# Properties predicted by machine learning for possibly hypothetical materials

With ML-r2SCAN, quasi-harmonic to first order, we obtain for ScHf2Mn9 intermetallic in No. 166 a r²SCAN orientation-averaged coefficient of linear thermal expansion at 300 K of 12.6 ppm/°C.
With ML-r2SCAN with HSE06 band edges, we obtain for the PtSn–CdTe(110) interface (remark: this method failed a lab check) an n-type Schottky barrier of 0.30 eV.
Calculations on the (102) surface plane of thallium copper selenide TlCu3Se4 in No. 121 with an ML model of the study of adsorption in HSE06 (starting from r2SCAN's structures) yield an E_ads(H) from HSE06 of -0.40 eV.
Calculations on Sn3Pb6Te2Se7 in No. 162 with ML-r²SCAN yield a high-frequency dielectric constant ε∞ (r2SCAN) of 22.5.
With ML-r2SCAN+rVV10, we obtain for BL InSiTe (remark: this method failed a lab check) a reversible work of separation per unit interface area of 0.258 J m⁻².
Calculations on the WNi4–Si(111) interface with ML-r2SCAN with HSE06 band edges (remark: this method failed a lab check) yield an n-type Schottky barrier of 0.57 eV.
Calculations on single-layer SnSe contacted by Au(100) with ML-r2SCAN+rVV10 with HSE06 band edges (remark: this method failed a lab check) yield an n-type Schottky barrier of 0.85 eV.
Calculations on the (112) surface plane of scandium antimonide Sc2Sb in No. 129 with ML-r²SCAN yield a vacuum work function of 3.57 eV.